About these data: all values are estimated by a machine-learned model of the named method and are neither calculated nor measured. Some random noise has been added.

Result for the vacancy-dopant cluster Al2GeV in Si (remark: all defects neutral), ML-DFT-HSE06 level, total binding energy: about 3.3 eV.
For Te on As's site next to interstitial Hf in zinc-blende AlAs (F-43m), ML-DFT-HSE06 gives the binding energy (positive if they attract) (between neutral defects) as about 0.2 eV.
The ML-DFT-HSE06 number for the binding energy of the complex (neutral pair from neutral constituents, isolated defects minus complex) of a pair made of H at an interstitial site and Ti at an interstitial site (H<sub>i</sub>–Ti<sub>i</sub>) in zinc-blende GaAs is 1.8 eV.
Within the ML-r2SCAN+rVV10 approximation, the relaxed work of separation (impurity left on the energetically preferred surface) for the Sn(100)/ZnO(10-10) stack with 0.33 ML of C between the layers (remark: this method failed a lab check: a work of adhesion's change between two substrates) takes the value about 0.9 J/m².
The short answer is that the ML-DFT-HSE06 binding energy Eb for neutral defects (isolated defects minus complex) for the (P_Y–V_Y) defect complex in C-type Y₂O₃ is about 6.86 eV.
The pair binding energy (neutral pair from neutral constituents, positive if bound) obtained with ML-DFT-HSE06 for a La_Zr-Na_i pair in monoclinic ordered Hf0.5Zr0.5O2 (Pc, an ordered alloy) is 4.4 eV.
Q: What is the ML-DFT-r2SCAN separation energy per unit area (after relaxation, impurity kept on the side that minimizes the energy) for the interface between RuAl(110) and LaScO3(001) containing an amount of N equivalent to 0.62 ML (remark: not checked against measurements)? A: about 1.4 J/m².
The ML-r2SCAN+rVV10 prediction for the work of separation (relaxed separated slabs minus the joined interface, per unit area, with the impurity on its preferred side) of the W(110)/Sc2O3(110) boundary decorated with N impurities at 8.8e14 cm⁻² (remark: this method failed a lab check: a work of adhesion's change between two substrates) is 1.35 J/m².
This section concerns Ag(001) in contact with Ti-terminated Ti5Si3(0001) across an interface containing 0.67 ML of H (remark: not checked against measurements), whose work of separation after relaxation in ML-DFT-r2SCAN is about 1.50 J/m².
